Approximate values: calculated results with some random noise added.

Approximate r²SCAN (VASP, relaxed) | a-Ti0.50(Si,Ge)0.50/Si0.5Ge0.5 contact sample 14 with interstitial B in the film (site 1, neighbors: 1 Ti, 1 Ge, 2 Si) | shift of the electron barrier | -0.1 eV
Q: What is the approximate DFT (r2SCAN) segregation energy at the deepest site for In-doped Ag at 750 K? A: -0.16 eV.
Evaluating the transition level above valence band (-2/-3) for Al on Si's site next to Ti on Hf's site in HfSiO4 (I41/amd) with approximate DFT (r2SCAN) gives about 5.59 eV.
Estimated binding energy (positive if they attract) (between neutral defects) for the S_P–Se_P complex in InP (indium(III) phosphide) (approximate hybrid DFT (HSE06)): about -0.51 eV.
Approximate hybrid DFT (HSE06) puts the binding energy (positive if they attract) (between neutral defects) for In on Hf's site next to S on O's site in monoclinic HfO2 (P21/c) (remark: a level of In_Hf–S_O may be missing) at about 1.63 eV.
Within approximate hybrid DFT (HSE06), the metastable transition level below conduction band (+1/0) for the F_O–H_i complex in ZnO (zinc(II) oxide) comes to about 1.44 eV.
This section concerns the NdAlO3(0001)/AgScO2(0001) interface, whose work of separation in approximate r²SCAN+rVV10 is 1.59 J/m².
Applied to the crystalline Ta3NbC4/a-ZrO2 interface, interfacial oxygen 4.5 nm⁻² (remark: a learned potential made the glass), approximate DFT (r2SCAN) gives the unrelaxed work of separation as about 3.8 J/m².
This section concerns substitutional Be on Ge or Si sites at the Si0.75Ge0.25/Si(110) interface (incorporated dose: 1.19x10^14 at/cm2) (remark: the alloy is an ordered stand-in), whose segregation energy (from the interior of Si0.75Ge0.25) in approximate hybrid DFT (HSE06) is about 0.1 eV.
For the Ge_La–Zr_La complex in A-lanthana (remark: Ge_La–Zr_La(0) has rearranged away from the named sites; the host may rearrange around Ge_La–Zr_La(0)), the transition level above valence band (0/-2) at the approximate DFT (r2SCAN) level of theory is about 3.6 eV.
The approximate DFT (r2SCAN) energy relative to the main interface site (in place of As, in the second atomic layer of GaAs) for O in place of As at the interface of In0.25Ga0.75As on GaAs(001) (1.56×10¹⁴ per cm²) is 0.2 eV.
At the approximate r²SCAN (VASP, unrelaxed, k points: 4) level, the segregation energy from the bulk for the As-on-Ge defect in atomic layer 3 (site 1, next to 4 Ge atoms) of the Ge/amorphous Ti0.50Ge0.50 junction, sample 2 is about -0.1 eV.
For a Σ3(111) tungsten grain boundary with hydrogen segregated to interstitial site 1, the segregation energy per defect at the approximate DFT (r2SCAN) level of theory is about -1.36 eV.
Based on approximate r²SCAN+rVV10 with HSE06 band edges, the conduction offset (film less substrate) for SmSI(0001)/ZrSe2(0001) (remark: 4f levels left out) is estimated at about 1.6 eV.
The lowest energy found relative to the nearest pair (charge +4, 4.34 Å apart) that approximate DFT (r2SCAN) assigns to the F_O–Mo_In complex in cubic indium(III) oxide is about -0.1 eV.
Estimated segregation energy per defect for a Σ9(221) grain boundary in Cu with C at interstitial site 1 and O at the loose substitutional site (approximate r²SCAN (VASP, on a learned potential's structure, cutoff ev: 450, mesh ang: 32)): about -0.64 eV.
